Machine-learning estimates, not calculations

With surrogate r2SCAN+rVV10, we obtain for FeRh(100) grown on ThRh3(100) a separation work of 6.81 J m-2.

With surrogate r2SCAN+rVV10, we obtain for P4/mmm FePt(101) on Cmce Bi2TeO6(010) (remark: this method failed a lab check: work of separation) a separation work of 1.39 J m-2.

Calculations on SrNbO3(010) grown on Sr3Sn2O7(100) with surrogate r2SCAN+rVV10 (remark: this method failed a lab check: work of separation) yield a separation work of 3 J m-2.

With surrogate r2SCAN+rVV10, we obtain for Ni3B(001) grown on FePd(001) a separation work of 5.04 J m-2.

Calculations on AlN(11-20) grown on ScAl3N4(010) [wurtzite (11-20)] with surrogate r2SCAN+rVV10 yield a separation work of 4.61 J m-2.

Calculations on ZrN(100) grown on KO(111) with surrogate r2SCAN+rVV10 (remark: this method failed a lab check: work of separation) yield a separation work of 0.38 J m-2.

With surrogate r2SCAN+rVV10, we obtain for I4/mcm SrS2(001) on P4/nmm PrOCl(001) a separation work of 0.35 J m-2.

With surrogate r2SCAN+rVV10, we obtain for Ta2C(01-11) grown on LaRh2(111) a separation work of 2.98 J m-2.

With surrogate r2SCAN+rVV10, we obtain for Bi3Se4(0001) grown on CaAgAs(10-10) (remark: this method failed a lab check: work of separation) a separation work of 0.95 J m-2.

Calculations on Fm-3m HfN(100) on I-43m Ca4Al6O13(100) with surrogate r2SCAN+rVV10 (remark: this method failed a lab check: work of separation) yield a separation work of 2.44 J m-2.

With surrogate r2SCAN+rVV10, we obtain for Fm-3m NaCl(100) on Pm-3m TlBr(100) a separation work of 0.17 J m-2.

With surrogate r2SCAN+rVV10, we obtain for Co(0001) on a PdSi(111) substrate (remark: this method has passed no lab check, and failed one on pairs that react) an ideal work of separation (W_sep) of 3.41 J m-2.

Calculations on SrPd5(11-21) grown on Ta(111) with surrogate r2SCAN+rVV10 yield a separation work of 4.27 J m-2.

With surrogate r2SCAN+rVV10, we obtain for NaCl(100) grown on SrSb2O6(10-12) a separation work of 0.5 J m-2.

With surrogate r2SCAN+rVV10, we obtain for V(110) grown on TiO2(101) [I41/amd] (remark: this method failed a lab check: work of separation) a separation work of 2.78 J m-2.

With surrogate r2SCAN+rVV10, we obtain for YCo5(10-10) grown on Ni(100) a separation work of 3.79 J m-2.